Machine-learning estimates, not calculations

P41212 TeO2(101) on Pnnm PtO2(010) was studied in ML-r²SCAN+rVV10, where its interface separation energy equals 0.5 J/m².

Within ML-r²SCAN+rVV10, Bi2O2Se(112) on BaS3(100) is found to have an interface separation energy of 0.44 J/m².

Pd(110) on Hf3AlN(010) was studied in ML-r²SCAN+rVV10, where its interface separation energy equals 5.42 J/m².

Pca21 HfO2(110) on I4/mmm Ba2HfS4(001) was studied in ML-r²SCAN+rVV10, where its interface separation energy equals 1.43 J/m².

Within ML-r²SCAN+rVV10, Nb3Sn(110) on PbCl2(100) (remark: this method failed a lab check: work of separation) is found to have an interface separation energy of 1.9 J/m².

Within ML-r²SCAN+rVV10, I4/mcm Cr5B3(112) on P63mc ZnS(10-10) (remark: this method failed a lab check: work of separation) is found to have an interface separation energy of 2.11 J/m².

VRh3(111) on NdZn(111) was studied in ML-r²SCAN+rVV10, where its interface separation energy equals 3.46 J/m².

Within ML-r²SCAN+rVV10, a Pb(001) coating on Mo-ended Mo3Si(110) (remark: this method has passed no lab check, and failed one on pairs that react) is found to have a work of interfacial separation per unit area of 2.57 J/m².

I-42m Cu2HgGeS4(001) on Fm-3m CaF2(110) was studied in ML-r²SCAN+rVV10, where its interface separation energy equals 0.43 J/m².

Within ML-r²SCAN+rVV10, Rh(110) on Fe3Al2Si4(021) is found to have an interface separation energy of 4.95 J/m².

WSi2(001) on Cu3Au(100) was studied in ML-r²SCAN+rVV10, where its interface separation energy equals 3.83 J/m².

tetragonal YSi2(001) on MoN(10-10) was studied in ML-r²SCAN+rVV10, where its interface separation energy equals 2.88 J/m².

MnPd(101) on Mg(0001) was studied in ML-r²SCAN+rVV10, where its interface separation energy equals 2.47 J/m².

Within ML-r²SCAN+rVV10, ScPt3(110) on Y2C3(110) is found to have an interface separation energy of 3.79 J/m².

Cu2ZnSiS4(010) on Bi2Se3(0001) was studied in ML-r²SCAN+rVV10, where its interface separation energy equals 0.27 J/m².

Within ML-r²SCAN+rVV10, Pd3Sn(100) on Cu2CdGeTe4(001) (remark: this method failed a lab check: work of separation) is found to have an interface separation energy of 2.03 J/m².

Mo3Si(100) on Ti3Se4(11-20) was studied in ML-r²SCAN+rVV10, where its interface separation energy equals 1.87 J/m².

Mg(0001) on ZrNi3(10-10) was studied in ML-r²SCAN+rVV10, where its interface separation energy equals 2.98 J/m².

Ti3AlN(110) on LaInO3(110) was studied in ML-r²SCAN+rVV10 (remark: this method failed a lab check: work of separation), where its interface separation energy equals 3.4 J/m².

Within ML-r²SCAN+rVV10, YRh2(100) on AgIn5Se8(001) (remark: this method failed a lab check: work of separation) is found to have an interface separation energy of 2.12 J/m².

Within ML-r²SCAN+rVV10, In(110) on RbH(110) (remark: this method failed a lab check: work of separation) is found to have an interface separation energy of 0.69 J/m².

Within ML-r²SCAN+rVV10, R-3m RbLuO2(0001) on R-3m Ba3V2O8(0001) is found to have an interface separation energy of 0.69 J/m².

Within ML-r²SCAN+rVV10, Nb(110) on WO3(010) (monoclinic tungsten trioxide structure) (remark: this method failed a lab check: a work of adhesion's change between two substrates) is found to have a work of interfacial separation per unit area of 2.61 J/m².

P-62m Pt2Ge(10-11) on Im-3m W(111) was studied in ML-r²SCAN+rVV10, where its interface separation energy equals 4.66 J/m².

Within ML-r²SCAN+rVV10, YPd3(100) on cubic ZnS(110) (remark: this method failed a lab check: work of separation) is found to have an interface separation energy of 1.51 J/m².

Within ML-r²SCAN+rVV10, AuSn4(001) on Zr3AlN(001) is found to have an interface separation energy of 2.11 J/m².

Within ML-r²SCAN+rVV10, CaO2(001) on CaGeN2(101) is found to have an interface separation energy of 1.32 J/m².

Within ML-r²SCAN+rVV10, Pnnm PtGe2(101) on Pa-3 MgSe2(110) (remark: this method failed a lab check: work of separation) is found to have an interface separation energy of 0.98 J/m².

Within ML-r²SCAN+rVV10, a La(001) coating on HfSi(111) (remark: this method has passed no lab check, and failed one on pairs that react) is found to have a work of interfacial separation per unit area of 2.35 J/m².

TiW(100) [bcc (100)] on MgF2(110) was studied in ML-r²SCAN+rVV10 (remark: this method failed a lab check: work of separation), where its interface separation energy equals 0.97 J/m².

Within ML-r²SCAN+rVV10, HfSe2(0001) on Ca3AsN(100) is found to have an interface separation energy of 0.69 J/m².

P-6m2 WC(10-11) on Cmcm InBr(110) was studied in ML-r²SCAN+rVV10 (remark: this method failed a lab check: work of separation), where its interface separation energy equals 1.29 J/m².